Approximate values from a learned model for materials that may not exist (not calculations)

Crystal	Space group	Theory	Result
RbMgIBr2	Cmcm	ML-r²SCAN+rVV10	electron DOS effective mass 0.33 m_e
VZrSr5O8	P-1, no. 2	ML-r²SCAN+U	mean vibrational frequency 269 cm^-1
K4Cd2PtI4F9	P21/m	ML-r²SCAN + spin-orbit coupling	α (VB spin splitting) 0.0000 eV Å
RhMgBa	Pnma, no. 62	ML-r²SCAN	ρ_calc 5.70 g/cm3